A fitted model's guesses for materials that may not exist.

[ML-r2SCAN+rVV10 with HSE06 band edges] monolayer SnS on As(01-12) (remark: this method failed a lab check): E_c − E_F at the interface = 1.25 eV
[ML-r2SCAN+rVV10 with HSE06 band edges] ZrSiS–1L-GaTe interface (remark: this method failed a lab check): E_c − E_F at the interface = 1.21 eV
[ML-r2SCAN+rVV10 with HSE06 band edges] Bi (0001)–1L-TiS₃ interface (remark: this method failed a lab check): E_c − E_F at the interface = 0.24 eV
[ML-r2SCAN+rVV10 with HSE06 band edges] Re (10-10)–1L-phosphorene interface (remark: this method failed a lab check): E_c − E_F at the interface = 0.70 eV
[ML-r2SCAN+rVV10 with HSE06 band edges] Au (100)–1L-PbI₂ interface (remark: this method failed a lab check): E_c − E_F at the interface = 0.24 eV
[ML-r2SCAN+rVV10 with HSE06 band edges] monolayer PbI2 on NbC(100) (remark: this method failed a lab check): E_c − E_F at the interface = -0.47 eV
[ML-r2SCAN+rVV10 with HSE06 band edges] Td-MoTe₂–1L-Bi₂Se₃ interface (remark: this method failed a lab check): E_c − E_F at the interface = -0.47 eV
[ML-r2SCAN+rVV10 with HSE06 band edges] Cd (0001)–1L-MoSe₂ interface (remark: this method failed a lab check): E_c − E_F at the interface = 0.38 eV
[ML-r2SCAN+rVV10 with HSE06 band edges] Pb (110)–1L-Sb₂Te₃ interface (remark: this method failed a lab check): E_c − E_F at the interface = -0.25 eV
[ML-r2SCAN+rVV10 with HSE06 band edges] Au (110)–1L-arsenene interface (remark: this method failed a lab check): E_c − E_F at the interface = 0.65 eV
[ML-r2SCAN+rVV10 with HSE06 band edges] monolayer ZrS2 on TiTe2 (remark: this method failed a lab check): E_c − E_F at the interface = 0.28 eV
[ML-r2SCAN+rVV10 with HSE06 band edges] Cd (0001)–1L-TiS₃ interface (remark: this method failed a lab check): E_c − E_F at the interface = 0.17 eV
[ML-r2SCAN+rVV10 with HSE06 band edges] In (001)–1L-WS₂ interface (remark: this method failed a lab check): E_c − E_F at the interface = 0.48 eV
[ML-r2SCAN+rVV10 with HSE06 band edges] monolayer PdS2 on TiSe2 (remark: this method failed a lab check): E_c − E_F at the interface = 1.34 eV
[ML-r2SCAN+rVV10 with HSE06 band edges] monolayer TiS3 on ZrSiSe (remark: this method failed a lab check): E_c − E_F at the interface = 0.35 eV
[ML-r2SCAN+rVV10 with HSE06 band edges] NiSi₂ (111)–1L-WSe₂ interface (remark: this method failed a lab check): E_c − E_F at the interface = 0.94 eV
[ML-r2SCAN+rVV10 with HSE06 band edges] Ir (100)–1L-HfSe₂ interface (remark: this method failed a lab check): E_c − E_F at the interface = 0.46 eV
[ML-r2SCAN+rVV10 with HSE06 band edges] In (001)–1L-PdSe₂ interface (remark: this method failed a lab check): E_c − E_F at the interface = 0.65 eV
[ML-r2SCAN+rVV10 with HSE06 band edges] Mg (0001)–1L-PtTe₂ interface (remark: this method failed a lab check): E_c − E_F at the interface = 0.85 eV
[ML-r2SCAN+rVV10 with HSE06 band edges] HfSiS–1L-GaS interface (remark: this method failed a lab check): E_c − E_F at the interface = 1.19 eV
[ML-r2SCAN+rVV10 with HSE06 band edges] VTe₂–1L-MoTe₂ interface (remark: this method failed a lab check): E_c − E_F at the interface = 1.02 eV
[ML-r2SCAN+rVV10 with HSE06 band edges] monolayer MoS2 on Ta(110) (remark: this method failed a lab check): E_c − E_F at the interface = 0.88 eV
[ML-r2SCAN+rVV10 with HSE06 band edges] Mo (110)–1L-GeS interface (remark: this method failed a lab check): E_c − E_F at the interface = 1.04 eV
[ML-r2SCAN+rVV10 with HSE06 band edges] Cd (0001)–1L-Bi₂Te₃ interface (remark: this method failed a lab check): E_c − E_F at the interface = -0.80 eV
[ML-r2SCAN+rVV10 with HSE06 band edges] monolayer HfS2 on Au(111) (remark: this method failed a lab check): E_c − E_F at the interface = 0.31 eV
[ML-r2SCAN+rVV10 with HSE06 band edges] monolayer ZrNCl on TiN(100) (remark: this method failed a lab check): E_c − E_F at the interface = -0.04 eV
[ML-r2SCAN+rVV10 with HSE06 band edges] TaSe₂–1L-GeS interface (remark: this method failed a lab check): E_c − E_F at the interface = 2.13 eV
[ML-r2SCAN+rVV10 with HSE06 band edges] monolayer ZrS3 on ZrSiSe (remark: this method failed a lab check): E_c − E_F at the interface = 0.29 eV
[ML-r2SCAN+rVV10 with HSE06 band edges] NiTe₂–1L-WSe₂ interface (remark: this method failed a lab check): E_c − E_F at the interface = 1.06 eV
[ML-r2SCAN+rVV10 with HSE06 band edges] As (01-12)–1L-SnO interface (remark: this method failed a lab check): E_c − E_F at the interface = 2.11 eV
[ML-r2SCAN+rVV10 with HSE06 band edges] Zn (0001)–1L-GaTe interface (remark: this method failed a lab check): E_c − E_F at the interface = 0.61 eV
[ML-r2SCAN+rVV10 with HSE06 band edges] As (0001)–1L-h-BN interface (remark: this method failed a lab check): E_c − E_F at the interface = 3.28 eV